Approximate values from a learned model for possibly hypothetical materials:

Y₂Sc₆AlO₇ (yttrium scandium aluminum oxide) (R3̄m, No. 166); ML-r²SCAN; bulk modulus B 123 GPa
Cs₃As₄P₃ (R3, No. 146); ML-r2SCAN+rVV10; bulk modulus B 13 GPa
beta-Zr₂O(PO₄)₂; ML-r²SCAN; bulk modulus B 156 GPa
La4Er2ZrCu2 (R3); ML-r²SCAN; bulk modulus B 39 GPa
Sr₃CaY₂Al₂Ga₃Au (P4/nmm, No. 129); ML-r²SCAN; bulk modulus B 42 GPa
Mn₄CuSi₂B₂O₁₅ (Cc, No. 9); ML-r2SCAN+U; bulk modulus B 142 GPa
NaLi3BaB6S12 (R-3); ML-r²SCAN; bulk modulus B 24 GPa
intermetallic YPdGa₄ (Cmcm, No. 63); ML-r²SCAN; bulk modulus B 93 GPa
C₂₄H₂₈Si₂ (Pmma, No. 51); ML-r2SCAN+rVV10; bulk modulus B 11 GPa
RbTmZnS₃ (rubidium thulium zinc sulfide) (P4₁2₁2, No. 92); ML-r2SCAN+rVV10; bulk modulus B 39 GPa
YFe₂Ge₁₀ (yttrium iron germanide) (Cmcm, No. 63); ML-r²SCAN; bulk modulus B 94 GPa
AgAl(SeO₄)₂ (R3̄, No. 148); ML-r²SCAN; bulk modulus B 44 GPa